Estimated by a model fitted to DFT

zinc-blende GaP, Fe on Ga's site next to Ta on Ga's site by ML-estimated HSE06 (remark: shallow levels aren't counted) -> +2/+1 charge-state transition energy above the VBM 0.14 eV
InGaZnO4 (space group P2/m), Mg atom occupying a Ga site next to N replacing an O atom, an ordered alloy by ML-HSE06 (remark: shallow levels aren't counted) -> transition level above valence band (+4/+3) 0.66 eV
3C-SiC (space group F-43m), fluorine interstitial paired with an extra, interstitial iron atom by estimated HSE06 (remark: shallow levels aren't counted) -> ε(+1/0) above the valence band maximum 1.06 eV
wurtzite AlN (space group P63mc), nearest-neighbor pair of a K interstitial and interstitial Be by ML-predicted HSE06 (remark: shallow levels aren't counted) -> ε(+1/-1) above the valence band maximum 5.37 eV
silicon, substitutional Pd on the Si site and a single Cr interstitial side by side by ML-predicted HSE06 (remark: shallow levels aren't counted) -> +1/0 level relative to the VBM 0.36 eV
Hf0.5Zr0.5O2 in hafnia's polar orthorhombic form, with Hf and Zr in alternate (001) planes, nearest-neighbour pair of interstitial Be and a single La atom replacing Zr by ML-predicted HSE06 (remark: shallow levels aren't counted) -> -1/-3 level, VBM-referenced 5.36 eV
α-quartz SiO2, Li at an interstitial site with a vacant O site as its nearest neighbour by estimated HSE06 (remark: shallow levels aren't counted) -> thermodynamic charge transition level (+3/+1) from the valence band 1.69 eV
hexagonal La2O3, interstitial Co beside Se substituting for O by ML-predicted HSE06 (remark: shallow levels aren't counted) -> -1/-2 ionization level above the VBM 5.3 eV
beta-Si3N4, Ga on the Si sublattice and the C-on-Si substitution on neighbouring sites by ML-HSE06 (remark: shallow levels aren't counted) -> -1/-3 thermodynamic level (from VBM) 4.68 eV
wurtzite GaN, C-on-Ga substitution as a nearest neighbour of Na substituting for Ga by ML-estimated HSE06 (remark: shallow levels aren't counted) -> ε(+1/0) − E_V 0.48 eV
diamond, Be in place of one C atom next to a Co_i interstitial by ML-predicted HSE06 (remark: shallow levels aren't counted) -> transition level for 0/-1 relative to the VBM 1.6 eV
ferroelectric orthorhombic HfO2, vacancy on the Hf sublattice with Al substituting for Hf as its nearest neighbour by surrogate HSE06 (remark: shallow levels aren't counted) -> -3/-5 level, VBM-referenced 2.24 eV
cubic Y2O3, Ni at a site normally held by Y as a nearest neighbour of a vacancy on the O sublattice by surrogate HSE06 (remark: shallow levels aren't counted) -> transition level above valence band (+1/0) 3.51 eV
alpha-Al2O3, Fe-on-Al substitution immediately neighbouring an interstitial H atom by estimated HSE06 (remark: shallow levels aren't counted) -> transition level above valence band (0/-2) 5.92 eV
fluorite CaF2, vacancy of Ca next to interstitial Cu by ML-predicted HSE06 (remark: shallow levels aren't counted) -> +1/0 thermodynamic level (from VBM) 1.73 eV
wurtzite ZnO, nearest-neighbour pair of P on the O sublattice and Sn on the Zn sublattice by estimated HSE06 (remark: shallow levels aren't counted) -> ε(+2/+1) above the valence band maximum 0.36 eV